Estimated by a model fitted to DFT

At the ML-r2SCAN+rVV10 level, Ir3Si(001)/BaSb2O6(10-12) (remark: this method failed a lab check: work of separation) shows a work of interfacial separation of 2.03 J/m². According to ML-r2SCAN+rVV10, FeSn(20-21)/TiB2(0001) has a work of interfacial separation of 3.64 J/m². At the ML-r2SCAN+rVV10 level, Cr(110) on MoO3(100) (molybdite structure) (remark: this method failed a lab check: a work of adhesion's change between two substrates) shows a work of separation (WoS) of 2.35 J/m². According to ML-r2SCAN+rVV10, P63/mmc TiSe(10-10) on P-4m2 CdZnTe2(100) [zincblende (110)] (remark: this method failed a lab check: work of separation) has a work of interfacial separation of 0.36 J/m².